an ML model of a learned potential gives glassy GaSbSeS (atomic ratio Ga:Sb:Se:S = 13:7:54:26) a density of 3.99 g/cm³.
ML-r2SCAN+rVV10 gives the (001) face of K2PdBr6 (potassium hexabromopalladate) (space group Ibam) a surface formation energy of 0.20 J/m².
ML-r2SCAN with HSE06 band edges gives substitutional bromine on the oxygen site (BrO) in FeLi5O4 (space group Pbca) (remark: further charges may be stable) an acceptor ionization energy (0/-1) of 4.30 eV.
ML-r2SCAN+rVV10 with HSE06 band edges predicts that Ti (0001) in contact with K-terminated KMgF3 (001) has an electron injection barrier of 2.60 eV.
ML-r²SCAN gives MnZn3S4 (space group P2/c) an average electron effective mass of 0.47 m0.
ML-r²SCAN gives an isolated Zn solute atom in fcc aluminium a solution energy relative to the elemental solute of 0.18 eV.
ML-r²SCAN predicts that ThAgW (space group P-62m) has a resistivity ρ at 300 K of 54 μΩ cm.
ML-r²SCAN predicts that a WB2 contact to 6H-SiC (0001) has an interfacial energy per unit area (γ_int) of 1.37 J/m².